Machine-learning estimates for known or invented materials (not calculations).

We ran ML-r2SCAN+rVV10 on amorphous Si94Al6 oxynitride with 6% N (remark: a learned potential made the glass) and found that its formation energy is -2.83 eV per atom.
When F-43m ZnS(110) on P63/mmc MoSe2(0001), fit 2 is calculated with ML-r2SCAN+rVV10 (remark: this method failed a lab check), the interfacial work of separation is 0.26 J/m2.
When a substitutional indium impurity at the tin site in Sn16PoS31 in R3m is calculated with ML-r2SCAN with HSE06 band edges (remark: further charges may be stable), the (+/0) thermodynamic transition level above the valence band edge is 0.33 eV.
When Ru2NbAl in Fm-3m is calculated with ML-r2SCAN, the orientation-averaged linear expansion coefficient α(300 K) is 6.0 ×10⁻⁶ K⁻¹.
We ran ML-r2SCAN+rVV10 on Co2MnAl(100) [Fm-3m] on a CuAl2(110) [I4/mcm] substrate (remark: this method failed a lab check) and found that its interfacial work of separation is 4.58 J/m2.
When the (110) surface of ThTeO4 in C2/c is calculated with ML-r2SCAN, the IP is 5.68 eV.
When CuZn(110)/SnO2(100) is calculated with ML-r2SCAN+rVV10 with HSE06 band edges, the E_c − E_F at the interface is -0.40 eV.
We ran ML-r2SCAN+rVV10 on 2L-Ti5P2S4 (remark: this method failed a lab check) and found that its work of adhesion is 0.396 J/m2.